Estimated by a model fitted to DFT

When Se on O's site next to Y on Hf's site in monoclinic HfO2 (space group P21/c) is calculated with estimated HSE06 (remark: shallow levels aren't counted), the transition level ε(7+/5+) measured from the VBM is 0.53 eV.
We ran estimated HSE06 on the cadmium-aluminum pair (CdZr–AlZr) in baddeleyite (zirconium dioxide) (remark: shallow levels aren't counted) and found that its transition level ε(−/3−) measured from the VBM is 1.76 eV.